Surrogate-model predictions

Fddd TiGe2(111) grown on Fm-3m Pd(100) was studied in ML-r²SCAN+rVV10, where its interface separation energy equals 3.66 J/m2.
P4/mbm V3B2(201) grown on Pm-3m BaSnO3(110) was studied in ML-r²SCAN+rVV10 (remark: this method failed a lab check: work of separation), where its interface separation energy equals 3.51 J/m2.